# Learned estimates of DFT results for materials that may not exist (not calculations)

Compound & Symmetry & Functional & Daylight through a 10 nm film [%] \\
\hline
Dy2 Ni6 Pt1 Si4 & F$\bar{4}$3m & ML-r2SCAN & 30 \\